Na₂S(111)/PrOI(001) heterojunction; ML-r²SCAN+rVV10 with HSE06 band edges (remark: 4f levels left out); valence offset (film less substrate): 2.08 eV
Pb₃Sn₃Zr₂ (Immm); ML-r²SCAN+rVV10; shear modulus: 25.3 GPa
GaAs/Al0.8125Ga0.1875As0.125Sb0.875 on InP(001); ML-HSE06 + spin-orbit coupling (remark: this method failed a lab check); hole barrier from the first layer into the second: -0.24 eV
TmNaK₂Cl₆ (Immm); ML-r²SCAN+rVV10; electron effective mass: 1.49 m_e
Ga₀.₄₈Se₀.₃₅Bi₀.₁₇ glass; ML-r²SCAN with HSE06's shift (remark: a learned potential made the glass; this method failed a lab check); estimated Tauc gap: 0.91 eV
PdCuSe₂ (P4₂/mmc), neutral selenium vacancy, Se-rich chemical potentials; ML-r2SCAN meta-GGA; formation energy: 2.21 eV
C₈H₁₈N₁₂ (P1̄); ML-r2SCAN meta-GGA; bulk modulus: 14.8 GPa
ZnZr₂As (P4/nmm); ML-r2SCAN meta-GGA; shear modulus: 56 GPa
Mg₀.₅Al₀.₅O₁.₂₅ glass; ML-r²SCAN with HSE06's shift (remark: a learned potential made the glass; this method failed a lab check); estimated Tauc gap: 4.78 eV
LiBS₂O₈ (Pc); ML-r2SCAN meta-GGA; hole mass: 11.8 m_e
LiAlTe2 (I-42d), Au on Te's site; an ML model of the study of a defect (r²SCAN+rVV10, against HSE06's band edges) (remark: further charges may be stable); defect's formation energy in mid-gap, under the growth that favours it: 2.12 eV
Rb6Hf3BiF21 (P-1); ML-r²SCAN0; static dielectric constant: 7.6
V₃Ge₃W₂ (Cmcm), (132) face; ML-DFT (PBEsol); surface energy: 1.93 J/m2
Se₀.₄₈Si₀.₂₆Sb₀.₂₆ glass; ML-r2SCAN meta-GGA (remark: a learned potential made the glass); static dielectric constant: 11.5
InScAg₂S₄ (I4̄); ML-G0W0 with spin-orbit coupling; estimated band gap: 2.62 eV
In0.1875Al0.125Ga0.6875As/Si0.75Ge0.25 on GaAs(001); ML-HSE06 + spin-orbit coupling (remark: this method failed a lab check); hole barrier from the first layer into the second: -0.04 eV
HfZn₂GeO₆ (P4₂/mcm); ML-PBEsol+U (remark: without LO-TO splitting); highest zone-center phonon: 795 cm-1
AlInMg (P6₃/mmc), (101̄0) face; ML-r2SCAN meta-GGA; surface energy: 0.63 J/m2
V(110) bonded to BaF₂(111); ML-r²SCAN+rVV10 (remark: this method failed a lab check); work of separation: 0.77 J/m²
P63mc AlN(10-10) on F-43m ScPtSb(110); ML-r²SCAN+rVV10 with HSE06 band edges; valence offset (film less substrate): -3.06 eV
Mg3CoV16O36 (I4); ML-r²SCAN+U; electron effective mass: 12.7 m_e
amorphous Zn48Ga32In10Si10 oxide; ML-r²SCAN+rVV10 (remark: a learned potential made the glass); density: 5.19 g/cm³
hexagonal CdS(101̄0) grown on TiCoSb(100); ML-r²SCAN+rVV10 (remark: this method failed a lab check); work of separation: 1.57 J/m²
Zn₅V₆ (Ibam), Zn/V site exchange, charge: 0; ML-r2SCAN meta-GGA; energy to exchange two nearby atoms: 0.63 eV
Zr2Al3C4 (P63/mmc), (0001) surface; an ML model of the study of adsorption in HSE06 (starting from r²SCAN's structures); adsorption energy of O by HSE06: -1.21 eV
Hg₇Ga₂₈Sb₂₈As₂Se₃O₇ (P1̄), temperature: 300; ML-r²SCAN+rVV10; mean lattice thermal conductivity with one isotope of each element at 300 K by the Boltzmann equation in r2SCAN: 1.42 W/(m K)
Cu₃Cr₄Be₃O₁₂ (P1̄); ML-r²SCAN+U; hole mass: 7.1 m_e
HI₂O₅F (P1); ML-r²SCAN+rVV10 (remark: without LO-TO splitting); highest zone-center phonon: 2906 cm-1
two-layer SnSe slab; ML-r²SCAN+rVV10 (remark: this method failed a lab check); work of separation: 0.494 J/m²
Ba2ZnSn7 (P-4m2); ML-r2SCAN meta-GGA; formation energy: -0.36 eV/atom
manganese fluorosilicate (P2₁/c); ML-r²SCAN+U; bulk modulus: 33.5 GPa
Au₂CuY (Pmmn), Y/Au site exchange, charge: 0; ML-r2SCAN meta-GGA; energy to exchange two nearby atoms: 2.34 eV